At the ML-r2SCAN level, Sn₂Au₃Ti₈ [Cmmm, no. 65] shows a reflectivity for light of wavelength 650 nm of 54.9 %.

According to ML-r2SCAN, C₁₀H₈N₂O₄Zn [P1̄, no. 2] (at 300 kelvin) has a median relaxation time τ of the heat carriers of 5.1 ps.

At the ML-r²SCAN+rVV10 level, a-Mg₂₉.₃Si₁₈O₂₇.₄N₂₅.₃ (remark: a learned potential made the glass) shows a ⟨CN_cation⟩ of 4.37.

According to ML-r2SCAN, SnZrCa₂O₆ [Fm3̄m, no. 225] (at 300 kelvin) has an anharmonic phonon linewidth as a percentage of phonon frequency (weighted by heat capacity) of 5.30.